# A fitted model's guesses for materials that may not exist (not calculations)

1. SrCuZn2(01-15) surface (R-3m): ML-r2SCAN E_surf 0.85 J m⁻²
2. Ti4Sb3 (I-43d): ML-r2SCAN heat of formation -0.56 eV per atom
3. Mg2TaRh4B4 (Fmmm): ML-r²SCAN, quasi-harmonic to first order mean linear thermal expansion coefficient at 300 K from r2SCAN 7.9 ×10⁻⁶ K⁻¹
4. CdHg2Te3 (Cc): ML-r²SCAN+rVV10 average lattice thermal conductivity κ_L at 300 K without isotope scattering (Boltzmann transport equation, r2SCAN) 0.50 W/m·K
5. a-Si0.78Sr0.22O1.78: ML-r2SCAN (remark: a learned potential made the glass) formation energy per atom (ΔE_f) -3.01 eV per atom
6. InVSe2 (P-4m2): ML-r²SCAN+rVV10 shear modulus 12.2 GPa
7. Cr4S4(101) surface (P2_1/c): ML-r²SCAN+rVV10 E_surf 0.79 J m⁻²
8. amorphous silicon lanthanum oxynitride (La/(Si+La) = 0.24, N/(N+O) = 0.53): ML-r2SCAN (remark: a learned potential made the glass) static relative permittivity 11.9
9. BaHf2PtS6 (P2_1/m): ML-r²SCAN+rVV10 shear modulus 26.1 GPa
10. amorphous Co83B10Al7: ML-r2SCAN (remark: a learned potential made the glass) formation energy per atom (E_form) 0.03 eV per atom
11. Hf2Ni6Pd5 (Pm-3): ML-r2SCAN bulk modulus K 194 GPa
12. film of crystalline GaNbC2 on a-ZrO2, interfacial oxygen 2 nm⁻²: ML-r2SCAN (remark: a learned potential made the glass) unrelaxed W_sep 3.42 J m⁻²